Values estimated by a neural network for real and hypothetical materials (not simulated directly)

Calculations on Al vacancy hopping in AlPO3 in R3 (ion charge: 2, path: the easiest) with ML-r²SCAN on a learned potential's paths yield a migration energy ΔEm of 1.69 eV.

Calculations on O vacancy hopping in Nb2SiO7 in P21 (ion charge: -2, path: the easiest) with ML-HSE06 on a learned potential's paths yield a migration energy ΔEm of 0.93 eV.

Calculations on interstitial Ag diffusion in Ag2ZnHfS4 in Pmn21 (ion charge: 1, path: the easiest) with ML-r²SCAN on a learned potential's paths yield a migration energy ΔEm of 0.14 eV.

With ML-HSE06 on a learned potential's paths, we obtain for O vacancy hopping in RaSrZnO3 in C2/c (ion charge: -2, path: the easiest) a migration energy ΔEm of 0.62 eV.

Calculations on Pd migration by the vacancy mechanism in Zr7Ni2Sb7Pd42Pt3 in P4/mmm (path: the easiest) with ML-r²SCAN on a learned potential's paths yield a migration energy ΔEm of 0.95 eV.

With ML-r²SCAN on a learned potential's paths, we obtain for interstitial Au diffusion in La2Cu7PtAu16 in Pm (path: the easiest) a migration energy ΔEm of 0.26 eV.

Calculations on Ag vacancy hopping in Ag3AsO4 in P-43n (ion charge: 1, path: the easiest) with ML-HSE06 on a learned potential's paths yield a migration energy ΔEm of 0.06 eV.

With ML-r²SCAN on a learned potential's paths, we obtain for Te migration by the vacancy mechanism in BeTe in F-43m (charge: -2, path: the easiest) a migration energy ΔEm of 2.40 eV.

With ML-r²SCAN on a learned potential's paths, we obtain for Ba vacancy hopping in BaCa2O3 in P21/m (ion charge: 2, path: the easiest) a migration energy ΔEm of 1.15 eV.

Calculations on interstitial Li diffusion in LiV3Br8 in R-3m (path: the easiest) with ML-r²SCAN+rVV10 on a learned potential's paths yield a migration energy ΔEm of 0.36 eV.

With ML-HSE06 on a learned potential's paths, we obtain for O vacancy hopping in Bi2O3 in Pnma (ion charge: -2, path: the easiest) a migration energy ΔEm of 0.42 eV.

Calculations on Sc vacancy hopping in ScVO3 in Ibca (ion charge: 3, path: the easiest) with ML-HSE06 on a learned potential's paths yield a migration energy ΔEm of 1.62 eV.